ML estimates for known or invented materials:

formula & symmetry & system & functional & VBM depth below vacuum [eV] \\
\hline
SnB3 & Imma & (010) surface, from the bulk band edges & ML-r²SCAN & 4.97 \\
(100) Al$_{2}$Se$_{5}$ surface & I4/m & from the bulk band edges & ML-r2SCAN+rVV10 & 6.31 \\